Estimates, from a fitted model

# ML-estimated formation energy [eV atom⁻¹]; ML-estimated coefficient of thermal expansion [10⁻⁶/K]
N0.4Pd0.6 0.20 8.1
rubidium thulium fluoride RbTmF4 [P32, trigonal] -3.94 19.4
Ga4CO4 -1.72 4.7
YPd intermetallic -0.86 15.1
sodium tantalum selenide NaTaSe3 [Pnma, orthorhombic] -0.98 20.5
Ti2Nb2O9 -3.05 4.5
chromium fluoride Cr3F8 -2.91 18.6
Ca2CdN2 -0.68 13.6
lithium cerium fluoride LiCeF4 -4.02 15.2
cesium sodium palladium bromide Cs2NaPdBr6 -1.39 39.5
Hf2MgNa4O14Zn7 -2.34 9.5
Gd2Fe2Sb2O9 -2.36 7.9
Se2I 0.00 38.1
GdSCl -2.48 14.7
KYNbBiS6 -1.26 15.6
rhodium phosphate (RhPO4) -1.79 7.5
praseodymium molybdenum oxide Pr4MoO9 -3.29 9.5
Na2Gd3NbZn2O10 -2.90 12.4
nickel silicide Ni5Si3 -0.49 13.1
silver selenide AgSe3 -0.01 18.8
Te6Ag8Sn -0.17 19.4
Ga(HS)3 [P21/c] -0.46 19.1
PTi3 -0.89 9.9
cesium hexachloroniobate(V) (CsNbCl6) -1.70 36.4
calcium yttrium chloride CaYCl5 -2.64 19.3
thallium oxide TlO3 -0.38 16.7
nickel oxide Ni8O15 -0.80 9.1
Dy2S3O12 -2.39 9.9
Ba3Nb6FePO22 -2.92 7.6
HfAl0.93Zn2.07 -0.40 13.2
Cs2Zn3O4 [C2/c] -1.68 16.1
potassium cadmium bromide KCdBr3 -1.48 30.2